Estimates for ideal, clean interfaces

| Compound | Theory | Remark | Ideal work of separation [J/m^2] |
|---|---|---|---|
| cubic ErMg(100)/cubic CsF(100) stack | ML-predicted r2SCAN+rVV10 | this method failed a lab check: work of separation | 0.62 |
| cubic ZnSe(100)/cubic KF(100) stack | ML-predicted r2SCAN+rVV10 | - | 0.4 |
| Pm-3n Nb3Te(110) on P-4m2 CdZnTe2(112) [zincblende (110)] | ML-predicted r2SCAN+rVV10 | this method failed a lab check: work of separation | 2.09 |
| tetragonal FePt(100)/tetragonal Cu2CdSnTe4(001) stack | ML-predicted r2SCAN+rVV10 | this method failed a lab check: work of separation | 2.28 |
| cubic Ca(110)/hexagonal Ti2AlC(0001) stack | ML-predicted r2SCAN+rVV10 | - | 1.86 |
| rhombohedral RbLuSe2(10-14)/cubic CoSb3(110) stack | ML-predicted r2SCAN+rVV10 | - | 0.71 |
| Pnna SnWO4(010) on Pnma YScO3(110) | ML-predicted r2SCAN+rVV10 | - | 1.18 |
| cubic PrMg2(100)/orthorhombic BaTiO3(100) stack | ML-predicted r2SCAN+rVV10 | this method failed a lab check: work of separation | 2.36 |
| tetragonal FeNi(001)/triclinic Te3SeO8(001) stack | ML-predicted r2SCAN+rVV10 | this method failed a lab check: work of separation | 2.85 |
| orthorhombic ZrSi(010)/cubic Ag(110) stack | ML-predicted r2SCAN+rVV10 | - | 1.97 |
| P4/nmm Ta2Se(001) on F-43m BAs(100) | ML-predicted r2SCAN+rVV10 | this method failed a lab check: work of separation | 0.28 |
| tetragonal PrOI(001)/rhombohedral CuCrO2(1-102) stack | ML-predicted r2SCAN+rVV10 | - | 0.35 |
| TiAl(101) on In2O3(01−12) (corundum structure) | ML-predicted r2SCAN+rVV10 | this method failed a lab check: a work of adhesion's change between two substrates | 3.21 |
| cubic Cu(110)/cubic TbHg(110) stack | ML-predicted r2SCAN+rVV10 | - | 2.76 |
| trigonal PtSe2(0001)/cubic BaMoO3(111) stack | ML-predicted r2SCAN+rVV10 | - | 1.71 |
| cubic ThRh3(111)/hexagonal Ti2GaN(0001) stack | ML-predicted r2SCAN+rVV10 | - | 5.17 |
| orthorhombic Ga(100)/tetragonal CaZnF4(112) stack | ML-predicted r2SCAN+rVV10 | this method failed a lab check: work of separation | 0.49 |
| cubic LuRh2(100)/cubic AgBr(100) stack | ML-predicted r2SCAN+rVV10 | this method failed a lab check: work of separation | 2.01 |
| Rh(001) on MoB(112) (α-MoB structure) | ML-predicted r2SCAN+rVV10 | this method has passed no lab check, and failed one on pairs that react | 4.94 |
| P63/mmc TaS2(0001) on P42/mnm ZnF2(101) | ML-predicted r2SCAN+rVV10 | this method failed a lab check: work of separation | 0.28 |
| cubic Sc3InN(110)/hexagonal Nb3Te4(10-10) stack | ML-predicted r2SCAN+rVV10 | - | 1.66 |
| W(100) (Im-3m)/cubic MgPd(100) stack | ML-predicted r2SCAN+rVV10 | - | 5.15 |
| Fm-3m Pd(100) on I4/mcm TiSb2(112) | ML-predicted r2SCAN+rVV10 | - | 3.38 |
| cubic CoAl2O4(111)/rhombohedral CaSnO3(0001) stack | ML-predicted r2SCAN+rVV10 | - | 1.16 |